| formula | symmetry | system | functional | ionization potential [eV] |
|---|---|---|---|---|
| Ba3Lu2O6 | Cmc21 | (100) surface | ML-r2SCAN | 3.67 |
| KLaS<sub>2</sub> (potassium lanthanum sulfide) | R-3m, rhombohedral | (0001) facet | ML-r²SCAN+rVV10 | 2.78 |
| Ca<sub>2</sub>Be<sub>3</sub>N<sub>3</sub>Cl(001) surface | Cmce, orthorhombic | - | ML-r2SCAN | 4.30 |
| CsGaTe<sub>2</sub> (cesium gallium telluride) | C2/c, monoclinic | (110) facet | ML-r²SCAN+rVV10 | 4.07 |
| MnAlWO<sub>4</sub> (manganese aluminum tungsten oxide) | P-4m2, tetragonal | (001) facet | ML-r2SCAN | 3.83 |
| Cs<sub>2</sub>SnBr<sub>6</sub> (cesium hexabromostannate) | Fm-3m, cubic | (211) facet | ML-r²SCAN+rVV10 | 6.77 |
| Mg<sub>2</sub>CrWO<sub>6</sub> (magnesium chromium tungsten oxide) | P2<sub>1</sub>/c, monoclinic | (102) facet | ML-r2SCAN | 4.41 |
| Mg<sub>3</sub>Y<sub>2</sub>GeS<sub>4</sub>(30-1) surface | C2/m, monoclinic | - | ML-r2SCAN | 3.92 |
| TaON (tantalum oxynitride) | Cc, monoclinic | (010) facet | ML-r²SCAN+rVV10 | 6.56 |
| Be<sub>2</sub>Al<sub>3</sub>PN<sub>6</sub>(10-10) surface | P31m, trigonal | - | ML-r2SCAN | 5.56 |
| CsInO2 | R-3m | (10-14) surface | ML-r2SCAN | 3.70 |
| PScS<sub>3</sub>(121) surface | Pnma, orthorhombic | - | ML-r²SCAN+rVV10 | 5.89 |
| monoclinic Ca3EuN2I2 | No. 6 | (101) surface plane | ML-r2SCAN | 2.47 |
| Na<sub>2</sub>S (sodium sulphide) | P6<sub>3</sub>/mmc, hexagonal | (10-10) facet | ML-r²SCAN+rVV10 | 3.47 |
| SrTa<sub>2</sub>N<sub>4</sub> (strontium tantalum nitride) | Pnma, orthorhombic | (001) facet | ML-r²SCAN+rVV10 | 4.50 |
| Sr<sub>2</sub>InNbO<sub>6</sub> (strontium indium niobium oxide) | Fm-3m, cubic | (110) facet | ML-PBEsol | 5.87 |